# Output of a DFT surrogate for possibly hypothetical materials (not first-principles results)

With ML-r²SCAN+rVV10 with HSE06 band edges, we obtain for Ni(111) on TeO2(100) (paratellurite structure) a barrier height ΦBn of 1.95 eV.
With ML-r²SCAN+rVV10 with HSE06 band edges, we obtain for Sr(001) bonded to AlN(112̄0) a barrier height ΦBn of 2.27 eV.
With ML-r²SCAN+rVV10 with HSE06 band edges, we obtain for Pb(111) bonded to Bi₂O₃(1̄01) a barrier height ΦBn of 1.37 eV.
Calculations on Cu₃Au(111) bonded to V₂O₅(001) with ML-r²SCAN+rVV10 with HSE06 band edges yield a barrier height ΦBn of 0.51 eV.
Calculations on Cu(111) bonded to corundum-type Ga₂O₃(011̄2) with ML-r²SCAN+rVV10 with HSE06 band edges yield a barrier height ΦBn of 1.43 eV.
With ML-r²SCAN+rVV10 with HSE06 band edges, we obtain for TiAl(101) on Si3N4(0001) (β-silicon nitride structure) a barrier height ΦBn of 3.47 eV.
With ML-r²SCAN+rVV10 with HSE06 band edges, we obtain for Ir(111) bonded to Si₂N₂O(110) a barrier height ΦBn of 4.56 eV.
Calculations on Pd(001) bonded to diamond-type C(001) with ML-r²SCAN+rVV10 with HSE06 band edges yield a barrier height ΦBn of 4.46 eV.
With ML-r²SCAN+rVV10 with HSE06 band edges, we obtain for Pd(111) bonded to anatase-type TiO₂(101) a barrier height ΦBn of 0.46 eV.
Calculations on Mo(110) bonded to Sr-terminated SrHfO₃(101) with ML-r²SCAN+rVV10 with HSE06 band edges yield a barrier height ΦBn of 1.79 eV.
With ML-r²SCAN+rVV10 with HSE06 band edges, we obtain for Cr(110) on MgO(001) (rock salt structure) a barrier height ΦBn of 2.91 eV.
Calculations on Au(111) bonded to ZnF₂(100) with ML-r²SCAN+rVV10 with HSE06 band edges yield a barrier height ΦBn of 1.29 eV.
With ML-r²SCAN+rVV10 with HSE06 band edges, we obtain for Fe(110) bonded to Cu₂O(111) a barrier height ΦBn of 0.90 eV.
Calculations on Cr(110) bonded to Li₂O(111) with ML-r²SCAN+rVV10 with HSE06 band edges yield a barrier height ΦBn of 4.99 eV.
Calculations on Ir(111) on MgTiO3(0001) (ilmenite structure) with ML-r²SCAN+rVV10 with HSE06 band edges yield a barrier height ΦBn of 3.01 eV.
With ML-r²SCAN+rVV10 with HSE06 band edges, we obtain for Al₃Sc(111) bonded to LaAlO₃(101̄4) a barrier height ΦBn of 1.11 eV.
Calculations on Y(0001) bonded to La₂SiO₅(100) with ML-r²SCAN+rVV10 with HSE06 band edges yield a barrier height ΦBn of 1.37 eV.
Calculations on Al(111) bonded to baddeleyite-type ZrO₂(1̄11) with ML-r²SCAN+rVV10 with HSE06 band edges yield a barrier height ΦBn of 1.10 eV.
With ML-r²SCAN+rVV10 with HSE06 band edges, we obtain for CoAl(110) bonded to Li-terminated LiAlO₂(101) a barrier height ΦBn of 2.64 eV.
With ML-r²SCAN+rVV10 with HSE06 band edges, we obtain for La(111) bonded to LaScO₃(001) a barrier height ΦBn of 1.37 eV.
Calculations on Sb(0001) bonded to Y₂Si₂O₇(110) with ML-r²SCAN+rVV10 with HSE06 band edges yield a barrier height ΦBn of 3.32 eV.
With ML-r²SCAN+rVV10 with HSE06 band edges, we obtain for Ru(0001) bonded to MgSiN₂(010) a barrier height ΦBn of 2.98 eV.
With ML-r²SCAN+rVV10 with HSE06 band edges, we obtain for Ga(010) bonded to AlF₃(112̄0) a barrier height ΦBn of 2.17 eV.
Calculations on Bi(0001) bonded to LaAlO₃(101̄0) with ML-r²SCAN+rVV10 with HSE06 band edges yield a barrier height ΦBn of 2.05 eV.
Calculations on Cu(111) bonded to Hf-terminated SrHfO₃(101) with ML-r²SCAN+rVV10 with HSE06 band edges yield a barrier height ΦBn of 2.67 eV.
With ML-r²SCAN+rVV10 with HSE06 band edges, we obtain for CuAu(101) bonded to Sc₂Si₂O₇(110) a barrier height ΦBn of 2.22 eV.
Calculations on Al(001) on CaTiO3(100) (orthorhombic perovskite structure) with ML-r²SCAN+rVV10 with HSE06 band edges yield a barrier height ΦBn of 0.01 eV.
With ML-r²SCAN+rVV10 with HSE06 band edges, we obtain for Mo(110) bonded to MoO₃(100) a barrier height ΦBn of 0.34 eV.
Calculations on Mo(110) bonded to YAlO₃(010) with ML-r²SCAN+rVV10 with HSE06 band edges yield a barrier height ΦBn of 3.52 eV.
With ML-r²SCAN+rVV10 with HSE06 band edges, we obtain for Ta(110) bonded to Ti-terminated PbTiO₃(100) a barrier height ΦBn of 0.29 eV.
With ML-r²SCAN+rVV10 with HSE06 band edges, we obtain for CuZn(110) bonded to BaO(001) a barrier height ΦBn of 1.61 eV.
Calculations on Ir(111) on YPO4(100) (zircon structure) with ML-r²SCAN+rVV10 with HSE06 band edges yield a barrier height ΦBn of 4.24 eV.